Approximate values from a learned model for real and hypothetical materials (not simulated directly):

Calculations on the P-3m1 MgI2(0001)/P-3m1 SnSe2(0001) heterointerface with ML-r2SCAN+rVV10 with HSE06 band edges yield a conduction band offset of the film with respect to the substrate of 2.59 eV.
Calculations on the I222 Ag2BaSnSe4(010)/I-42d CuGaSe2(101) heterointerface with ML-r2SCAN+rVV10 with HSE06 band edges yield a conduction band offset of the film with respect to the substrate of 0.00 eV.
Calculations on the F-43m ZnTe(110)/P21/c Mg3P2O8(011) heterointerface with ML-r2SCAN+rVV10 with HSE06 band edges yield a conduction band offset of the film with respect to the substrate of -1.65 eV.
With ML-r2SCAN+rVV10 with HSE06 band edges, we obtain for I41/a SrWO4(001) on C2/c LuNbO4(010) a conduction band offset of the film with respect to the substrate of 0.54 eV.
With ML-r2SCAN+rVV10 with HSE06 band edges, we obtain for P-1 Mg2V2O7(001) on 4H SiC(11-20) a conduction band offset of the film with respect to the substrate of -1.48 eV.
Calculations on the P63/mmc InSe(0001)/P-3m1 La2O2Se(0001) heterointerface, lattice match 2 with ML-r2SCAN+rVV10 with HSE06 band edges yield a conduction band offset of the film with respect to the substrate of -3.00 eV.
Calculations on the F-43m BeS(110)/I41/a AgTcO4(001) heterointerface with ML-r2SCAN+rVV10 with HSE06 band edges yield a conduction band offset of the film with respect to the substrate of 2.78 eV.
With ML-r2SCAN+rVV10 with HSE06 band edges, we obtain for the R3m GeTe(11-20)/Pnma LaBO3(011) heterointerface a conduction band offset of the film with respect to the substrate of -3.37 eV.
Calculations on the P4/mmm K2PtCl4(100)/P63/mmc Sc2O2S(0001) heterointerface with ML-r2SCAN+rVV10 with HSE06 band edges yield a conduction band offset of the film with respect to the substrate of -0.01 eV.
With ML-r2SCAN+rVV10 with HSE06 band edges, we obtain for P63/mmc MoSe2(0001) on Immm Li2PdO2(001) a conduction band offset of the film with respect to the substrate of -1.66 eV.
Calculations on the P-31m SrSb2O6(10-11)/Fm-3m LiF(100) heterointerface, lattice match 2 with ML-r2SCAN+rVV10 with HSE06 band edges yield a conduction band offset of the film with respect to the substrate of -4.94 eV.
Calculations on the F-43m ZnSe(110)/P63/mmc K3As(0001) heterointerface with ML-r2SCAN+rVV10 with HSE06 band edges yield a conduction band offset of the film with respect to the substrate of -0.46 eV.
With ML-r2SCAN+rVV10 with HSE06 band edges, we obtain for the Fm-3m MgO(100)/F-43m AlP(110) heterointerface a conduction band offset of the film with respect to the substrate of 2.44 eV.
With ML-r2SCAN+rVV10 with HSE06 band edges, we obtain for the P31c Si3N4(10-10)/P212121 BaSiO3(001) heterointerface a conduction band offset of the film with respect to the substrate of 1.89 eV.
With ML-r2SCAN+rVV10 with HSE06 band edges, we obtain for the Pnma LaCrO3(100)/R3m InSe(0001) heterointerface a conduction band offset of the film with respect to the substrate of 2.73 eV.
Calculations on the P63/mmc MoSe2(0001)/P63/mmc SrIn2P2(0001) heterointerface with ML-r2SCAN+rVV10 with HSE06 band edges yield a conduction band offset of the film with respect to the substrate of -0.29 eV.